Estimates from a network trained on simulations for known or invented materials (not calculations):

crystal; symmetry; system; functional; remark; result
Cl1 Po1 Sc1; #12; -; ML-r²SCAN+rVV10; -; effective mass (holes) 0.4 m_e
crystalline YHfN2 on amorphous HfO2; -; -; ML-r2SCAN; a learned potential made the glass; work per unit area to separate the interface without relaxation 2.5 J/m²
glassy Si–Sb–Te–Se (24 at.% Si, 4 at.% Sb, 20 at.% Te and 52 at.% Se); -; -; ML-r²SCAN+D3; a learned potential made the glass; energy of formation (E_form) -0.2 eV atom⁻¹
Bi; #166; dilute Mo solute; ML-r²SCAN+rVV10; -; solution energy relative to the elemental solute 3.2 eV
P-AuBr(001) on a cubic KCl(110) substrate; -; -; ML-r²SCAN+rVV10 with HSE06 band edges; -; valence-band edge of the film above that of the substrate 1.6 eV
TiAl(101) on ZnF2(100) (rutile structure); -; -; ML-r²SCAN+rVV10; this method failed a lab check; interfacial cleavage energy 1.8 J/m²
Fr2 O3 Sn1; #15; -; ML-HSE06; -; ε_inf 3.2
Ge1 Mg3 Rh3 Si2; #8; -; ML-r2SCAN; -; shear modulus G 57 GPa
Mg1 N6 Zr5(10-1) surface; #12; -; ML-r2SCAN; -; electron work function 2.0 eV
Al0.6875Ga0.3125N/In0.375Al0.625N heterostructure grown on ZnO(0001); -; -; ML-HSE06 + spin-orbit coupling; this method failed a lab check; valence-band edge of the first layer above that of the second layer -0.3 eV
amorphous Y35Si34Ta31 oxide; -; -; ML-r2SCAN; a learned potential made the glass; energy of formation (E_form) -3.2 eV atom⁻¹
O4 Sc1 V1; #63; vanadium vacancy (Vac_{V}); ML-HSE06; further charges may be stable; transition level ε(+1/0) measured from the VBM 2.2 eV
Hf3 N2 Zr1; #38; neutral nitrogen vacancy (V_{N}), N-rich; ML-r2SCAN; -; formation energy E_f 4.1 eV
Ag2 Ba1 C2 O6; #147; -; ML-HSE06; -; ε_inf 2.9
Al(IO3)3; P63; interstitial Li; ML-r²SCAN with HSE06 band edges; further charges may be stable; transition level ε(+1/0) measured from the VBM 3.5 eV
amorphous Si90Ba10 oxynitride with 47% N; -; -; ML-r²SCAN+rVV10; a learned potential made the glass; formation energy relative to the pure elements -2.0 eV atom⁻¹